Cr2 Ni5 O8 (P3m1, trigonal)
functional: ML-r²SCAN+U
electron effective mass: 4 mₑ

C16H15NOS (Fdd2)
functional: ML-r²SCAN+rVV10
electron effective mass: 6 mₑ